ML estimates for real and hypothetical materials:

When 1L HfSe2/Zn(0001) is calculated with ML-r2SCAN+rVV10 with HSE06 band edges (remark: this method failed a lab check), the Φ_Bn is 0.22 eV.

We ran ML-r2SCAN on the (001) facet of Co3VTe4 (space group I-4c2) and found that its E_vac − E_VBM is 4.73 eV.

We ran ML-r2SCAN on KGd3Np2AsRhS6 (space group P4mm) and found that its plasma energy ħω_p is 1.85 eV.

We ran ML-r2SCAN on YScBe2O5 (space group Pna21) (temperature: 300) and found that its direction-averaged phonon thermal conductivity of the isotopically pure crystal at room temperature from the Boltzmann transport equation with r2SCAN is 4.8 W m⁻¹ K⁻¹.

We ran ML-r2SCAN+rVV10 on Cs2Ge4OsRuC2N6 (space group P-1) and found that its compression modulus is 72 GPa.

We ran ML-r2SCAN on an amorphous SiO2–HfO2 dielectric stack incorporating a layer of Ge–Pr–O with cation fractions of 50% Ge and 50% Pr (remark: a learned potential made the glass; this method failed a lab check; the HfO2 is largely crystalline) and found that its threshold-voltage change (ΔV_TH) is -0.338 V.

When ZnGaSbS (space group R3m) is calculated with ML-HSEsol, the low-frequency dielectric constant is 11.5.

When the a-Sc0.6Zr0.4O1.46N0.16/GaAs heterojunction is calculated with ML-r2SCAN with hybrid band edges (remark: a learned potential made the glass; this method failed a lab check), the electron injection barrier is 1.59 eV.

When ScAl3HgTe10 (space group P1) is calculated with ML-HSE06, the electronic part of the relative permittivity (ε_el) is 9.3.

When Ba3Tm4O9 (space group R32) is calculated with ML-HSE06, the electronic part of the relative permittivity (ε_el) is 3.71.

When tetragonal AgYTe2(100)/cubic BeS(111)A, coincidence cell 3 is calculated with ML-r2SCAN+rVV10 (remark: this method failed a lab check), the work of separation W_sep is 0.54 J/m^2.

We ran ML-r2SCAN+rVV10 on cubic ZrRh3(110)/pyrite CuS2(100) (remark: this method failed a lab check) and found that its work of separation W_sep is 3.31 J/m^2.

We ran ML-DD-RSH-CAM on antisite Sb on the S sublattice (Sb_{S}) in BaLaSbS (space group R3m) (remark: further charges may be stable) and found that its (0/-1) acceptor level above the valence band is 0.03 eV.

We ran ML-r2SCAN on amorphous Fe60Ta17B23 (remark: a learned potential made the glass) and found that its formation energy is 0.00 eV atom⁻¹.

We ran ML-r2SCANh on Rb2Y3BO4N2 (space group P63/mmc) and found that its electronic part of the relative permittivity (ε_el) is 3.57.

We ran ML-HSE06 with spin–orbit coupling on an AlGaP (18.75% Al)/ZnSSe (18.75% Se) heterostructure, strained to GaAs (110) (remark: this method failed a lab check) and found that its valence-band edge of Al0.1875Ga0.8125P above that of ZnS0.8125Se0.1875 is 0.85 eV.

We ran ML-r2SCAN on Ca25Mg7O32 (space group R-3m) (remark: without LO-TO splitting) and found that its ω_max(Γ) is 589 1/cm.

We ran ML-r2SCAN on MgSiTeO6 (space group P42nm) and found that its r2SCAN high-frequency relative permittivity is 3.64.

When the (210) surface of Y2ScGe2 (space group P4/mbm) is calculated with ML-PBEsol, the E_vac − E_F is 3.58 eV.

We ran ML-r2SCAN on Be2GeSiN4 (space group I-4) and found that its valence-band hole effective mass is 1.07 m_e.

We ran an ML model of a dielectric-dependent hybrid with spin–orbit coupling on β-Al1.5In0.5O3/β-Al0.5Ga1.5O3 on β-Al0.5In0.5GaO3(−201) (remark: this method failed a lab check) and found that its valence-band edge of β-Al1.5In0.5O3 above that of β-Al0.5Ga1.5O3 is -0.17 eV.

When Al4Ge3O12 (space group P21212) is calculated with ML-r2SCAN, without spin-orbit coupling, averaged at 300 K, over all directions, the avg. m_h* is 9.1 m_e.

When amorphous (Al2O3)0.562(ZrO2)0.359(SiO2)0.078 is calculated with ML-r2SCAN+rVV10 (remark: a learned potential made the glass), the formation energy is -3.32 eV atom⁻¹.

When Fd-3m MgAl2O4(110) on I-42d CuGaSe2(110) is calculated with ML-r2SCAN+rVV10 with HSE06 band edges, the valence-band edge of MgAl2O4 above that of CuGaSe2 is -3.53 eV.